Machine-learning estimates, not calculations

According to ML-predicted r2SCAN+rVV10, I4/m Ti5Te4(110) on Fm-3m Pd(111) has an ideal work of separation of 2.6 J/m². At the ML-predicted r2SCAN+rVV10 level, Mo$_{2}$B(101) (I4/mcm) on a TiRu(110) (Pm$\bar{3}$m) substrate shows an ideal work of separation of 5.1 J/m². According to ML-predicted r2SCAN+rVV10, Pnnm RuSb2(101) on P63/mmc BaNiO3(11-20) has an ideal work of separation of 1.3 J/m². According to ML-predicted r2SCAN+rVV10, CsAgO(110) (I4/m) on a CuBSe$_{2}$(101) (I$\bar{4}$2d) substrate has an ideal work of separation of 0.7 J/m². According to ML-predicted r2SCAN+rVV10, a film of TiAl(101) on δ-MoN-structured MoN(0001) (remark: this method has passed no lab check, and failed one on pairs that react) has an ideal work of separation of 5.2 J/m². According to ML-predicted r2SCAN+rVV10, SrSn(010) (Cmcm) on a NdMg$_{2}$(111) (Fd$\bar{3}$m) substrate has an ideal work of separation of 1 J/m². According to ML-predicted r2SCAN+rVV10, Li(110) on MoSi2(001) (molybdenum disilicide structure) (remark: this method has passed no lab check, and failed one on pairs that react) has an ideal work of separation of 2.3 J/m². At the ML-predicted r2SCAN+rVV10 level, Fm-3m Ir2P(111) on Fm-3m BaF2(111) (remark: this method failed a lab check: work of separation) shows an ideal work of separation of 0.4 J/m². According to ML-predicted r2SCAN+rVV10, a film of RuAl(110) on thortveitite-structured Sc$_{2}$Si$_{2}$O$_{7}$(110) (remark: this method failed a lab check: a work of adhesion's change between two substrates) has an ideal work of separation of 1.1 J/m². According to ML-predicted r2SCAN+rVV10, Co$_{2}$Si(101) (Pnma) on a Co(0001) (P6$_{3}$/mmc) substrate has an ideal work of separation of 4.5 J/m². According to ML-predicted r2SCAN+rVV10, Sr$_{2}$Nb$_{5}$O$_{9}$(001) (P4/mmm) on a ThTe(110) (Pm$\bar{3}$m) substrate has an ideal work of separation of 1.7 J/m². According to ML-predicted r2SCAN+rVV10, Im-3m Cr(110) on R-3c NdAlO3(10-14) (remark: this method failed a lab check: work of separation) has an ideal work of separation of 2.2 J/m².